Estimates, from a fitted model

For each compound: ML-estimated ΔH_f [eV/atom]; ML-estimated hardness [GPa]; ML-estimated volume per atom [Å³]
BaHgTe2, -1.09 0.96 35.7
CeB₄H₂IO₈, -2.47 7.4 12.26
In6Ag2Sb2Te13, -0.29 1.02 31.7
CuI₂, -0.23 0.79 32.1
SbSCl, -0.62 0.72 25.1
CeAs₅, -0.59 3.07 22.9
Sn4Rh, -0.30 2.77 22.7
Hf₃Mg₅, -0.01 2.15 22.2
MoSi, -0.42 11.2 14.00
Ti₂Hf, -0.03 2.76 19.28
CoInSi (I4₁md), -0.23 7.4 15.72
SeRu, -0.29 4.00 16.72
V₀.₇Ti₀.₃C₀.₉₆₁, -0.68 34.7 9.54
Y₂Se₃, -2.14 2.75 27.8
CaO₂, -2.26 4.56 12.15
Si2As2O, -0.84 5.7 20.2
Ni₈GeSe₆, -0.34 3.52 15.52
Hf₄Na₃F₁₉, -3.83 2.57 14.73
Co₀.₀₄Mn₀.₉₆Sb₀.₉₆₈, -0.24 2.24 21.1
Cu₂C₂, 0.48 7.5 11.73
Li₃S₂, -1.37 1.72 16.08
PrAs5, -0.58 3.33 23.6
Ba3H4I6O20, -1.17 2.20 15.50
Fe₃Hg, 0.16 2.79 14.08